Every entry in this file is a machine-learned estimate of what the listed functional would return, not a calculated or measured result. Some random noise has been added.

If you need the relaxed separation energy per unit area for an overlayer of Cd(0001) on baddeleyite-type ZrO2(111) with 1.3e15 atoms/cm² of O at the buried interface (remark: not checked against measurements), surrogate r2SCAN gives 0.04 J/m2.
With surrogate r2SCAN, the work of separation for the Ni(001)/ZrO2(100) (polar orthorhombic hafnia structure) interface with N at a coverage of 0.67 ML (remark: not checked against measurements) is 0.0 J/m².
Density functional theory with surrogate r2SCAN puts the relaxed separation energy per unit area for a film of Ta(110) on YOF(0001) (rhombohedral oxyfluoride structure) with H at a dose of 8.1e14 cm^-2 at the interface (remark: not checked against measurements) at about 0.11 J/m2.
In this work, the work of separation after relaxation for the interface between RuAl(110) and MnP-type NiGe(011) containing 8.4 B atoms per square nanometre (remark: this method has passed no lab check, and failed one on pairs that react) at the surrogate r2SCAN+rVV10 level is about 2.7 J/m².
Method: surrogate r2SCAN; property: interfacial work of separation (both surfaces relaxed, impurity retained by the one that binds it more strongly); structure: a layer of In(101) on a substrate of Nb-ended NbB2(0001) (aluminium diboride structure) with Cl at a coverage of 0.88 ML sandwiched between them (remark: not checked against measurements); value: 0.0 J/m2.
Next is the RuAl(110)/Al2O3(100) (β-gallia structure) boundary decorated with C impurities at 1.0e15 cm⁻² (remark: this method failed a lab check: a work of adhesion's change between two substrates), where surrogate r2SCAN+rVV10 puts the relaxed work of separation at 0.4 J/m².
Turning to W(110) on bixbyite-type Sc2O3(110) with a sheet density of 1.2e15 Cl atoms per cm² between them (remark: not checked against measurements), the surrogate r2SCAN impurity-modified work of separation amounts to about 0.31 J/m².
